crystalline AgAl on amorphous HfO2 was studied in ML-DFT (r2SCAN) (remark: a learned potential made the glass), where its work of separation with slabs frozen at the interface geometry equals 1.9 J/m^2.